1. amorphous Ta0.39Sn0.25Zn0.24In0.12O1.895: ML-r2SCAN+rVV10 (remark: a learned potential made the glass) E-modulus 106 GPa
2. monoclinic silicon(IV) oxide (SiO2) [P2_1], (100) surface plane: ML-r2SCAN ionization potential (IP) 8.03 eV
3. monoclinic Na2As2O7·2H2O [P2_1/c]: ML-HSE06 estimated energy band gap 5.69 eV
4. monoclinic AlCuTe [P2_1/c]: ML-r2SCAN formation energy -0.20 eV atom⁻¹
5. orthorhombic CsLiTiF6 [Pbcm]: ML-r2SCAN high-frequency dielectric constant 2.23
6. tetragonal AgZn2GaSe4 [I-42m], Co_Ga: ML-r2SCAN with HSE06 band edges (remark: further charges may be stable) ε(+/0) − Ev 0.17 eV
7. rhombohedral Ir3InBi2 [R-3m]: ML-r2SCAN+rVV10 rigidity modulus 54 GPa
8. tetragonal ordered Mg0.25Hg0.25Cd0.5S [I-42m]: ML-HSEsol high-frequency dielectric constant 5.17
9. Sb(0001)/wolframite-type InTaO4(−111) stack: ML-r2SCAN+rVV10 with HSE06 band edges ΦBn 2.08 eV
10. amorphous Al0.53Sn0.15S0.32: ML-r2SCAN+rVV10 (remark: a learned potential made the glass) E-modulus 64 GPa
11. orthorhombic Li2MgTi6V3N3 [Fmmm]: ML-r2SCAN formation energy -0.74 eV atom⁻¹
12. AlAsSe3 [C2/m]: ML-r2SCAN hole effective mass 1.04 m0
13. AgGaTe2(103) [I-42d] on a Si(100) [Fd-3m] substrate: ML-r2SCAN+rVV10 with HSE06 band edges barrier height for holes going from AgGaTe2 to Si 0.08 eV
14. orthorhombic Ca9Al2O12 [Cmcm]: ML-HSE06 estimated energy band gap 5.17 eV
15. CaAl2 in contact with AlGaN2(000-1): ML-r2SCAN with HSE06 band edges (remark: this method failed a lab check) ΦBn 1.36 eV
16. a-Al2O3 with a largely disordered Al3Hf metal gate: ML-r2SCAN (remark: a learned potential made the glass; this method failed a lab check) effective work function (EWF) 3.63 eV